Surrogate-model predictions

When Cmcm Hf3AlN(001) on Pm-3m ThTe(110) is calculated with ML-r²SCAN+rVV10, the work of interfacial separation is 2.1 J/m^2.

When a cubic NbIr₃(111)/rhombohedral Sr₃V₂O₈(0001) junction is calculated with ML-r²SCAN+rVV10 (remark: this method failed a lab check: work of separation), the work of interfacial separation is 1.3 J/m^2.

When a tetragonal TiAl(001)/orthorhombic RuAl₂(111) junction is calculated with ML-r²SCAN+rVV10 (remark: this method failed a lab check: work of separation), the work of interfacial separation is 3.4 J/m^2.

We ran ML-r²SCAN+rVV10 on a cubic Pd(111)/orthorhombic BaGeO₃(001) junction (remark: this method failed a lab check: work of separation) and found that its work of interfacial separation is 0.9 J/m^2.